The following values are all machine-learning estimates of the named functional's results, rather than calculations or measurements. Some random noise has been added.

Density functional theory with ML-estimated r2SCAN+rVV10 puts the relaxed film-substrate work of separation for Bi(0001) on Ta-ended Ta2AlC(0001) (211 MAX structure) with H at a dose of 2.5e14 cm^-2 between them (remark: this method has passed no lab check, and failed one on pairs that react) at about 1.7 J/m².
The ML-estimated r2SCAN+rVV10 value of the relaxed work of separation for In(101) deposited over 1/3 ML of N on baddeleyite-type ZrO2(111) (remark: this method failed a lab check: a work of adhesion's change between two substrates) is 0.8 J/m².
The short answer is that the ML-estimated HSE06 neutral-interstitial binding energy for one W atom in an interstitial position added to a vacancy whose nearest neighbours include four C in Ge is 4.7 eV.
If ML-estimated r2SCAN is used for an interface holding F at a dose of 1.1e15 cm^-2 between Mo(110) and NbB(010) (CrB structure) (remark: not checked against measurements), the resulting relaxed separation work is about 0.8 J/m².
The ML-estimated r2SCAN dopant segregation energy for a single B interstitial at the junction of CoSi2 and Si(111) (remark: an idealized interface) is -3.27 eV.
If you need the segregation energy (negative when the best interface site is more stable than a site inside the semiconductor) for C at a site normally held by Si at the Si(001) face beneath a layer of Hf2Pd (remark: an idealized interface), ML-estimated r2SCAN gives -1.83 eV.
This section concerns interstitial Al at the Gd3Si5/Si(110) interface (remark: an idealized interface), whose segregation energy (final minus initial energy as the dopant leaves the semiconductor interior for the best interface site) in ML-estimated r2SCAN is about -3.3 eV.
Next is Pt2Sn3 on Si(110) with one Zr atom in an interstitial position at the interface (remark: an idealized interface), where ML-estimated r2SCAN puts the bulk-to-interface transfer energy (dopant energy at the best interface site minus that in the semiconductor) at -2.56 eV.
Checked the ML-estimated HSE06 binding energy (cost of moving the two defects far apart, all species neutral) for a pair of adjacent defects in Si comprising one Na atom in place of a host Si atom and F substituting for Si and got about 4.2 eV.
At the ML-estimated HSE06 level, the binding energy for the nearest-neighbour pair of Zr at a site normally held by Zn and one Ag atom in an interstitial position in zinc-blende ZnTe (remark: all defects neutral) is 0.8 eV.
The ML-estimated r2SCAN functional places the interfacial segregation energy (energy at the preferred interface site, taking the semiconductor interior as zero) for YC2 on Si(110) with the Cr_i defect at the interface (remark: an idealized interface) at -1.29 eV.
